Estimates, from a fitted model

For each compound: ML-estimated energy gap [electron-volts]; ML-estimated enthalpy of formation [eV/atom]; ML-estimated tensile modulus [GPa]
Be0.96Cd0.04Se | 3.93, -0.91, 120
CaFe2Ge2O8 | 2.48, -2.10, 120
Nb2V0.7P0.3O6 | 1.43, -2.78, 190
EuCeCu0.6Ag0.4S3 | 1.85, -1.92, 77
BiS1.2Te0.8Tl (space group R-3m) | 0.25, -0.33, 51
Zn0.85Ca0.15O (space group P63mc) | 3.51, -2.01, 100
Cu1.92Ni0.08O | 2.36, -0.61, 28
HfS1.9Te0.1 | 1.47, -1.73, 63